# Surrogate-model predictions (not calculations)

We ran ML-r2SCAN on NbNi2Mo2Ir4 (P2/m, monoclinic) and found that its v_m is 3.39 km s⁻¹.
When Zn6Fe5Sn5Pt4 (I4/mmm) is calculated with ML-r2SCAN, the v_m is 2.19 km s⁻¹.
We ran ML-r2SCAN on La2Ru4IrB4 (Fmmm, orthorhombic) and found that its v_m is 3.29 km s⁻¹.
When U3Ru2Ir (P4/mmm) is calculated with ML-r2SCAN, the v_m is 1.60 km s⁻¹.
We ran ML-r2SCAN on Gd3GaMgS7 (P1, triclinic) and found that its v_m is 2.90 km s⁻¹.
When K2BeCl4 (Pnma, orthorhombic) is calculated with ML-r2SCAN, the v_m is 2.30 km s⁻¹.
We ran ML-r2SCAN on Sc3WRu4 (R-3m, rhombohedral) and found that its v_m is 3.52 km s⁻¹.
When BaRaLi2Cu4P12 (I4/mmm, tetragonal) is calculated with ML-r²SCAN+rVV10, the v_m is 3.30 km s⁻¹.
We ran ML-r2SCAN on PdBiS (P213, cubic) and found that its v_m is 2.19 km s⁻¹.
We ran ML-r²SCAN+U on BiV2O7 (Pa-3, cubic) and found that its v_m is 2.54 km s⁻¹.
We ran ML-r2SCAN on RhCu5Au4 (P4/mmm) and found that its v_m is 1.87 km s⁻¹.
When Zr3NiZn3 (Imm2, orthorhombic) is calculated with ML-r2SCAN, the v_m is 2.79 km s⁻¹.
When Fe3SiB (C2/m, monoclinic) is calculated with ML-r2SCAN, the v_m is 4.34 km s⁻¹.
When La3Ru2Mg9 (R-3m, rhombohedral) is calculated with ML-r2SCAN, the v_m is 2.47 km s⁻¹.
When Ag(NO3)2 (P21/c) is calculated with ML-r²SCAN+rVV10, the v_m is 1.92 km s⁻¹.
We ran ML-r²SCAN+U on Rb3Fe2(PO4)3 (R-3, rhombohedral) and found that its v_m is 3.67 km s⁻¹.